formula & symmetry & theory & result \\
\hline
junction between GaAsP (25% P) and AlGaAs (93.75% Al), coherently strained to (001)-oriented GaAs & - & ML-HSE06 + spin-orbit coupling & predicted band gap of the second layer 1.97 eV \\
BaYFeMoO$_{6}$ & P2$_{1}$/m, monoclinic & ML-r²SCAN+U & energy of the lowest non-ferromagnetic order relative to the ferromagnetic state -107 meV per magnetic atom \\